Calculated results with some random noise added

- beta-Ga₂O₃, Ga-site Zn (ZnGa): approximate HSE (+/0) thermodynamic transition level above the valence band edge 0.66 eV
- wurtzite AlN (P63mc), Mg on Al's site next to a vacancy of Al: approximate HSE (remark: Mg_Al–v_Al can rearrange into a lower defect) (0/−) thermodynamic transition level above the valence band edge 1.25 eV
- 4H-SiC (P6₃mc), C-site N next to C-site P (NC–PC): approximate HSE (+/0) thermodynamic transition level above the valence band edge 2.77 eV
- ZnO, O-site N next to interstitial Li (N(O)–Liᵢ): approximate HSE (+/0) thermodynamic transition level above the valence band edge 0.83 eV
- HfSiO4 (I41/amd), La on Hf's site next to Si on Hf's site: approximate HSE (−/2−) thermodynamic transition level above the valence band edge 5.34 eV
- Ge, S at a substitutional site next to Sn at a substitutional site (SGe–SnGe): approximate HSE (2+/+) thermodynamic transition level above the valence band edge 0.12 eV
- monoclinic HfO₂, Hf-site La next to Hf-site Mg (LaHf–MgHf): approximate HSE (remark: the host may rearrange around La_Hf–Mg_Hf(+2); the host may rearrange around La_Hf–Mg_Hf(0)) (2+/0) thermodynamic transition level above the valence band edge -0.26 eV
- ordered Hf₀.₅Zr₀.₅O₂ (Pc), Hf-site Al next to Hf-site Sr (AlHf–SrHf), ordered alloy: approximate HSE (remark: the host may rearrange around Al_Hf–Sr_Hf(-1)) (−/3−) thermodynamic transition level above the valence band edge 1.94 eV
- 2H-WSe2 (P63/mmc), N on Se's site next to Ta on W's site: approximate HSE (0/−) thermodynamic transition level above the valence band edge 0.16 eV
- Si, Au at a substitutional site next to interstitial vanadium: approximate HSE (0/−) thermodynamic transition level above the valence band edge 0.48 eV
- corundum (Al₂O₃), Al-site Ca next to the Al vacancy (CaAl–VAl): approximate HSE (remark: Ca_Al–v_Al can rearrange into a lower defect) (2−/3−) thermodynamic transition level above the valence band edge 2.43 eV
- GaP, Ga-site Mg next to P-site O (MgGa–OP): approximate HSE (−/2−) thermodynamic transition level above the valence band edge 2.19 eV